Approximate values from a learned model for known or invented materials.

ML-r2SCAN+rVV10 with HSE06 band edges run on P2/c MgWO4(010) on Pnma YF3(010) finished: valence offset (film less substrate) = 2.55 eV
ML-r2SCAN+rVV10 run on Ir(111)–Co2Si-type Ni2Si(100) interface (remark: this method failed a lab check) finished: work of separation = 4.21 J/m²
ML-DFT-r2SCAN run on Ag2MgGeSe2S2 (#5), at T = 300 K finished: isotopically pure lattice thermal conductivity = 0.58 W/(m K)
ML-DFT-r2SCAN run on glassy Sc0.39Si0.36Al0.25O1.68 (remark: a learned potential made the glass) finished: formation energy = -3.24 eV/atom